Surrogate-model predictions

[surrogate HSE06] wurtzite AlN, Cl_N-Cl_i pair (remark: shallow levels aren't counted): position of the +3/+1 level above the VBM = 1.84 eV
[surrogate HSE06] monoclinic HfO2 (P21/c), interstitial hydrogen paired with an extra, interstitial manganese atom: binding energy associated with H_i(+1) + Mn_i(+2) → H_i–Mn_i(+3) = -0.28 eV
[ML-estimated HSE06] quartz (SiO2) (P3221), complex of rhenium replacing a silicon atom and a hydrogen atom at an interstitial site: pair binding energy at total charge +2 = -0.77 eV
[surrogate HSE06] 4H-SiC, nearest-neighbour configuration of the Na interstitial and the Se-on-C substitution (remark: shallow levels aren't counted): location of ε(+2/+1) above the valence band edge = 1.93 eV
[ML-predicted HSE06] sapphire (Al2O3), Sc_Al-N_i complex: binding energy associated with Sc_Al(0) + N_i(+1) → Sc_Al–N_i(+1) = 0.43 eV
[estimated HSE06] silicon, Cr atom at an interstitial site beside an As atom occupying a Si site: energy lowering upon pairing, As_Si(+1) + Cr_i(0) + e⁻ → As_Si–Cr_i(0) = 0.16 eV
[estimated HSE06] bromellite (BeO), Cu interstitial immediately neighbouring the Li-on-Be substitution: neutral binding energy = 7.84 eV
[estimated HSE06] hexagonal La2O3 (P-3m1), single Be interstitial next to substitutional Sb on the La site (remark: shallow levels aren't counted): location of ε(+2/0) above the valence band edge = 3.74 eV
[ML-HSE06] diamond-cubic Ge (Fd-3m), Cr_Ge-Cr_i complex: equilibrium binding energy at mid-gap = 0.62 eV
[ML-estimated HSE06] tetragonal SrTiO3, substitutional sodium on the strontium sublattice next to an yttrium atom occupying a titanium site: binding energy (attraction positive) for Na_Sr(-1) + Y_Ti(-1) → Na_Sr–Y_Ti(-2) = -0.12 eV
[ML-predicted HSE06] rutile TiO2, Ge on the Ti site next to substitutional N on the O sublattice: binding energy (positive if they attract) (Ge_Ti(0) + N_O(+7) → Ge_Ti–N_O(+7)) = 0.17 eV
[ML-estimated HSE06] ZnO, Ba on Zn moving with a neighbouring V_Zn [-2], wurtzite: activation energy for migration = 1.61 eV